## crystalline Hf on a-SiO2
ML-r²SCAN results
remark: a learned potential made the glass; this method failed a lab check
Φm,eff: 3.66 eV

## tetragonal Cl7 K1 Rb2 Sn2 (space group #139)
ML-r2SCAN+rVV10 results
formation enthalpy: -1.72 eV/atom